Estimates, from a fitted model

compound | ML-estimated band gap [eV]
CaMg1.79Zn0.21N2 3.08
LiScPb2O4 2.90
Tl5ZnCl7 3.76
Nd2ClCO3 3.93
Ge0.52Pb0.48Se 0.79
Sr1.3792Ba0.3448H2.447Cl 3.53
In0.1Ga0.9Sb 0.63
PrH3 2.20
Rb3GaAs2 1.10
ZnFeS2 1.76
Cd0.07In0.9Te0.1As0.93 0.54
Mg2BN2F 5.05
Tl4Hg0.54Mg0.46Br6 2.78
FeAg0.96Na0.04S2 0.83
ZnIn2Te2.78Se1.22 1.50
Zn6In6Se11S4 2.20
LaZnP0.75As0.25O 1.56
MgTa2Ge3O9 3.22
K6In8Si3Se21 2.42
KAg3S2 1.29
LiHgBO3 3.36
LiTa3(BO3)4 3.22
HfS1.11Te0.89 0.80
Bi0.96Sb1.04PrO4Cl (P4/mmm) 2.14
TaIrPb (F-43m) 1.48
YNb4Se8 0.28
Ba2MnGe2S6O 3.15
Ba4Sb3S7.98ClO0.02 2.10
Mg0.94Hg0.06Te 2.83
Ge0.08Si0.92O2 7.89
Ho2GeO5 5.50
As0.5MoN1.5 (Cmc2_1) 1.04